Estimates for ideal, clean interfaces

compound & theory & work of interfacial separation [J/m²] \\
\hline
antifluorite Ir₂P (100)/face-centered cubic Pt (110) & surrogate r2SCAN+rVV10 & 4.37 \\